Estimates, from a fitted model

# ML-estimated workfunction [eV]
Ba3SrO 2.6
AlAg2Te3 5.2
Ti4.9H0.1Si6 4.3
InGeTe 4.4
La0.27Ca0.73B6 2.6
TaGe (Fm-3m) 4.6
Ca3Nd2Ho6O15 4.0
Dy0.05Tb0.95AgGe 3.7